At the ML-r2SCAN with HSE06 band edges level, V3Sn on Si(110), with segregated Cl (remark: this method failed a lab check) shows an n-type Schottky barrier height of 0.36 eV. According to ML-r2SCAN with HSE06 band edges, a film of ZrAl$_{3}$ on InAlAs$_{2}$(110) (remark: this method failed a lab check) has an n-type Schottky barrier height of 0.43 eV. According to ML-r2SCAN with HSE06 band edges, ScPd2Ga on In2AsP(001) (remark: this method failed a lab check) has an n-type Schottky barrier height of -0.21 eV. According to ML-r2SCAN with HSE06 band edges, a film of PdSb on GaN(000$\bar{1}$) (remark: this method failed a lab check) has an n-type Schottky barrier height of 1.66 eV. According to ML-r2SCAN with HSE06 band edges, RhGa on Si(001), with segregated Zn (remark: this method failed a lab check) has an n-type Schottky barrier height of 0.63 eV. According to ML-r2SCAN with HSE06 band edges, a film of TaGe$_{2}$ on 4H-SiC(000$\bar{1}$) (remark: this method failed a lab check) has an n-type Schottky barrier height of 1.82 eV. At the ML-r2SCAN with HSE06 band edges level, TiIr on diamond(110) (remark: this method failed a lab check) shows an n-type Schottky barrier height of 4.35 eV. According to ML-r2SCAN with HSE06 band edges, a film of Au$_{2}$Ga on AlGaN$_{2}$(0001) (remark: this method failed a lab check) has an n-type Schottky barrier height of 1.75 eV. According to ML-r2SCAN with HSE06 band edges, LaZn on AlGaAs2(110) (remark: this method failed a lab check) has an n-type Schottky barrier height of 0.74 eV. According to ML-r2SCAN with HSE06 band edges, V3Si on AlN(000-1) (remark: this method failed a lab check) has an n-type Schottky barrier height of 2.29 eV. According to ML-r2SCAN with HSE06 band edges, a film of Mg$_{5}$Ga$_{2}$ on GaN(0001) (remark: this method failed a lab check) has an n-type Schottky barrier height of 0.93 eV. According to ML-r2SCAN with HSE06 band edges, a film of Ta$_{2}$Ni on O-terminated diamond(100) (remark: this method failed a lab check) has an n-type Schottky barrier height of 3.00 eV.